W₃Al₈(312̄) surface (C2/m, no. 12) by ML-r2SCAN -> isotropic surface stress f (tensile positive) 2.61 N/m
NiAs-type titanium(II) sulfide(101̄1) surface by ML-r2SCAN -> isotropic surface stress f (tensile positive) 0.46 N/m
Co₃Ni(022̄1) surface (R3̄m, no. 166) by ML-r2SCAN -> isotropic surface stress f (tensile positive) 2.22 N/m
Li₂TiMnI₂Br₆(001) surface (I4₁/amd, no. 141) by ML-r2SCAN+U+rVV10 -> isotropic surface stress f (tensile positive) 0.10 N/m